Surrogate-model predictions

| Crystal | System | Theory | Result |
|---|---|---|---|
| baddeleyite-type hafnium oxide | Cr-La pair (Cr_i–La_Hf) | surrogate HSE06 hybrid DFT | binding energy (positive if they attract) (La_Hf(-1) + Cr_i(0) → La_Hf–Cr_i(-1)) 0.34 eV |
| theta-alumina | Si-Cu pair (Si_O–Cu_Al) | surrogate HSE06 hybrid DFT | binding energy (positive if they attract) (Cu_Al(0) + Si_O(+4) → Cu_Al–Si_O(+4)) 4.18 eV |